Values estimated by a neural network.

Zr2PtW (I4/mmm) / ML-DFT (r2SCAN) / elastic stiffness C13 127 GPa
NiNbMo (I4mm) / ML-DFT (r2SCAN) / elastic stiffness C13 163 GPa
NiRuZnSn (F-43m) / ML-DFT (r2SCAN) / elastic stiffness C13 161 GPa
Sr4As2Ag3 (P-3m1) / ML-DFT (r2SCAN) / elastic stiffness C13 23 GPa
Li2Sn6O13 (C2/m) / ML-r2SCAN+U / elastic stiffness C13 74 GPa
CaFe2F8 (C2/m) / ML-DFT (r2SCAN) / elastic stiffness C13 39 GPa
TaNiRuMn (Pmmm) / ML-DFT (r2SCAN) / elastic stiffness C13 176 GPa
RaMnFeAs2 (I-4m2) / ML-DFT (r2SCAN) / elastic stiffness C13 33 GPa